Al₃O₄ (Pbcm) / ML-r2SCAN+U shifted to the HSE06 gap / n (E ∥ c, λ = 589 nm): 1.9
Cs2KYAs2 (Ibam) / ML-r2SCAN+rVV10 shifted to the HSE06 gap / n (E ∥ c, λ = 589 nm): 3.0
Na₇O₂I₂F (I4/mmm) / ML-r2SCAN shifted to the HSE06 gap / n (E ∥ c, λ = 589 nm): 1.8
LiCuAgBr₃ (P6₃/mmc) / ML-r2SCAN shifted to the HSE06 gap / n (E ∥ c, λ = 589 nm): 2.0
RuBr₂Cl₂ (Cmmm) / ML-r2SCAN+rVV10 shifted to the HSE06 gap / n (E ∥ c, λ = 589 nm): 3.2
C₁₂H₂₀BPGe (P2₁) / ML-r2SCAN+rVV10 shifted to the HSE06 gap / n (E ∥ c, λ = 589 nm): 1.8
KTl₂PbBr₅ (Cmc2₁) / ML-r2SCAN+rVV10 shifted to the HSE06 gap / n (E ∥ c, λ = 589 nm): 2.2
NbF5 (Pnma) / ML-r2SCAN+rVV10 shifted to the HSE06 gap / n (E ∥ c, λ = 589 nm): 1.6
YAgF₄ (Cmmm) / ML-r2SCAN shifted to the HSE06 gap / n (E ∥ c, λ = 589 nm): 1.5
CaIn2VF6 (P4/m) / ML-r2SCAN+U shifted to the HSE06 gap / n (E ∥ c, λ = 589 nm): 1.9
Cs₃Tl₃CdI₈ (R-3m) / ML-r2SCAN+U+rVV10 shifted to the HSE06 gap / n (E ∥ c, λ = 589 nm): 2.1
Ca₃Ta₂O₈ (R-3m) / ML-r2SCAN shifted to the HSE06 gap / n (E ∥ c, λ = 589 nm): 1.9
PbS₃O₁₀ (Pbcn) / ML-r2SCAN shifted to the HSE06 gap / n (E ∥ c, λ = 589 nm): 1.7
K₂SnIBr₃ (I4mm) / ML-r2SCAN+rVV10 shifted to the HSE06 gap / n (E ∥ c, λ = 589 nm): 2.2
MgPdF₆ (R-3) / ML-r2SCAN shifted to the HSE06 gap / n (E ∥ c, λ = 589 nm): 1.8
TbYS3 (Pnma) / ML-r2SCAN+rVV10 shifted to the HSE06 gap / n (E ∥ c, λ = 589 nm): 2.8